Within ML-r2SCAN+rVV10, I4/mmm TiAl3(101) on Cmcm CrB(111), fit 3 is found to have a contact potential difference Φ(TiAl$_3$) − Φ(CrB) of -0.74 eV.
Within ML-r2SCAN+rVV10, Ni$_3$Ge(111) grown on ZrN(100) is found to have a contact potential difference Φ(Ni$_3$Ge) − Φ(ZrN) of 2.87 eV.